Machine-learning estimates for materials that may not exist (not first-principles results)

According to ML-r²SCAN, ZnAl35Sc28HoSr7 (Immm) has a mean sound speed of 4.19 km/s.

According to ML-r²SCAN, Sn3Pd2IrY3 (R-3m) has a formation energy with spin-orbit coupling of -0.95 eV/atom.

At the ML-r²SCAN level, Ru2WMg (P4/mmm) shows a net moment of 0.000 μB per atom.

At the ML-r2SCAN+rVV10 shifted to the HSE06 gap level, In2LiAsTeSe (Imm2) shows an onset of direct absorption at 1 per μm of 1.55 eV.

According to ML-r²SCAN, CuRu2CaAs (I4mm) has a Debye temperature of 326 K.

According to ML-r2SCAN+rVV10, Ca3NaN (P6_3/mmc) has a lowest plasma frequency of 2.71 eV.

According to ML-r2SCAN+rVV10 shifted to the HSE06 gap, RbHgC2N2I (P2_1/m) has a Abbe number of 19.5.

At the ML-r2SCAN+rVV10 level, Na3P (P-3c1) shows a formation energy with spin-orbit coupling of -0.46 eV/atom.

According to ML-r²SCAN, PCu2Cr6 (C2/m) has an elastic constant (C11) of 222 GPa.

According to ML-r²SCAN, Ba3Zn4B12Os8 (P-31m) has a Poisson ratio of 0.291.

At the ML-r²SCAN level, BaOsIrB2 (Cccm) shows a largest spin moment within a sphere of 0.20 μB.

According to ML-r2SCAN+rVV10, Sn2InBr5 (I4/mcm) has a cohesive energy with spin-orbit coupling of 2.73 eV/atom.

At the ML-r²SCAN level, IrCaBa2Sb3 (Pmmm) shows a volume of 33.3 Å³ per atom.

According to ML-HSE06, Au8Na7RbO16 (P6_3/mmc) has an estimated least direct gap of 3.09 eV.

According to ML-r²SCAN, MnNdGe (P4/nmm) has a highest plasma frequency of 0.99 eV.

At the ML-r2SCAN and HSE06 level, SrRb6OF6 (Pbam) shows a total infrared intensity of 2480 km/mol.

At the ML-r²SCAN level, NiInAl (Pnma) shows an interband ε2 (0.75 eV) of 43.9.

According to ML-r2SCAN+rVV10, Sr2RuC18H18Cl6 (P-1) has a density of 2.31 g/cm³.

At the ML-r²SCAN level, GaSc2N3 (Pnma) shows a total infrared intensity of 9747 km/mol.

According to ML-r²SCAN, Cu3CoTa2 (P6_3/mmc) has a universal anisotropy index of 0.101.

At the ML-r²SCAN level, CuAg5S3 (C2/m) shows a resistivity times mean free path along worst axis of 756 ×10⁻¹⁶ Ω m².

According to ML-r2SCAN shifted to the HSE06 gap, LiCaGdS3 (C2/m) has a refractive index at 589 nm (along c) of 2.43.

According to ML-r²SCAN, BiYO3 (C2/c) has a universal anisotropy index of 0.84.

At the ML-r²SCAN level, La9Y3Al16Cu8 (P4/nmm) shows a universal anisotropy index of 0.33.